# A fitted model's guesses for real and hypothetical materials (not first-principles results)

When Ce4Ni2Cu (R-3m) is calculated with ML-r²SCAN, the formation energy from the elements is -0.13 eV per atom.
We ran ML-r2SCAN+rVV10 on Br8 Ge1 Pb3 (R-3m, no. 166) and found that its effective hole mass is 1.84 m₀.